Properties predicted by machine learning for known or invented materials (not simulated directly):

With ML-r²SCAN, we obtain for Zr2Sc6Ga2TeAsS5 (space group P-4m2, #115) a predicted E_gap of 0.00 eV.
With ML-r2SCAN+rVV10, we obtain for the (001) face of LaNbF7 (space group P-1, #2) a VBM depth below vacuum of 4.78 eV.